Properties predicted by machine learning for materials that may not exist:

Task: estimate the ML-DD-RSH-CAM result for a N-on-O substitution in titanite-type TaAlCaO5 (remark: further charges may be stable).
Answer: transition level above valence band (0/-1) 3.35 eV

Task: estimate the ML-r2SCAN with HSE06 band edges result for B on P's site in CdP2 (Pna21) (remark: further charges may be stable).
Answer: transition level above valence band (0/-1) 0.82 eV

Task: estimate the ML-HSE06 result for Sn on Sb's site in Rb4CdSb2 (R-3m) (remark: further charges may be stable).
Answer: transition level above valence band (0/-1) 1.12 eV

Task: estimate the ML-HSE06 result for a Ta-on-Sc substitution in monoclinic Sc2BaSi3O10 (P21/m) (remark: further charges may be stable).
Answer: transition level above valence band (0/-1) 6.07 eV

Task: estimate the ML-HSE06 result for Co on O's site in Ga2O3 (R-3c) (remark: further charges may be stable).
Answer: transition level above valence band (0/-1) 3.70 eV

Task: estimate the ML-HSE06 result for a Be vacancy defect in orthorhombic BeSr2As2 (Pmmn) (remark: further charges may be stable).
Answer: transition level above valence band (0/-1) 0.09 eV

Q: What does ML-r2SCAN with HSE06 band edges give for a Fe-on-Li substitution in monoclinic W2DyLiO8 (P2/c) (remark: further charges may be stable; 4f levels left out)?
A: The transition level above valence band (0/-1) is 4.69 eV.

Q: What does ML-HSE06 give for Sb on Sn's site in Ag2Be2SnS5 (P21) (remark: further charges may be stable)?
A: The transition level above valence band (0/-1) is 1.45 eV.